Estimated by a model fitted to DFT

Q: What does estimated r2SCAN+rVV10 give for InTaO4 (010) deposited on HfO2 (010) [Pbca]?
A: The work of separation is 2.9 J/m².

Q: What does estimated r2SCAN+rVV10 give for an Os (0001)/Sn-terminated SrSnO3 (010) (orthorhombic perovskite structure) stack (remark: this method failed a lab check: a work of adhesion's change between two substrates)?
A: The work of separation is 2.4 J/m².